These calculated values have been blurred a little, so none is exact

InGaZnO4 [P2/m], W_In substitution beside a Hf atom occupying an In site, an ordered alloy | approximate HSE06 (remark: Hf_In–W_In(+4) may not be converged) | +4/+3 ionization level above the VBM 1.68 eV
zinc-blende GaAs, substitutional Ga on the As site with B occupying one Ga site as its nearest neighbour | approximate HSE06 (remark: B_Ga–Ga_As can rearrange into a lower defect) | transition level above valence band (0/-1) 0.87 eV
wurtzite AlN, one Be atom in place of a host Al atom adjacent to Be substituting for Al | approximate HSE06 (remark: the host may rearrange around Be_Al–Be_Al(+1)) | ε(+1/-1) referenced to the valence band edge 0.76 eV
α-quartz SiO2, carbon at an oxygen site paired with a phosphorus atom occupying a silicon site | approximate HSE06 (remark: the host may rearrange around C_O–P_Si(+3); C_O–P_Si(+3) may not be converged) | thermodynamic +3/+1 level above the valence band 0.54 eV
rutile SnO2, complex of substitutional F on the O sublattice and N in place of one O atom | approximate HSE06 (remark: F_O–N_O(+6) can rearrange into a lower defect; F_O–N_O(+6) may not be converged; F_O–N_O(+5) may not be converged; the host may rearrange around F_O–N_O(+5); the host may rearrange around F_O–N_O(+6)) | transition level above valence band (+6/+5) -0.29 eV
monoclinic HfO2 [P21/c], nearest-neighbour configuration of substitutional S on the O site and a single Y atom replacing Hf | approximate HSE06 (remark: a level of S_O–Y_Hf may be missing) | ε(+1/-1) − E_V 2.34 eV
monoclinic ZrO2, Ta atom occupying a Zr site beside an Al_Zr substitution | approximate HSE06 | energy of the 0/-1 transition above the valence band top 4.71 eV
monoclinic Ga2O3, one Al atom in place of a host Ga atom as a nearest neighbour of a single Ca atom replacing Ga | approximate HSE06 | transition level above valence band (0/-1) 0.59 eV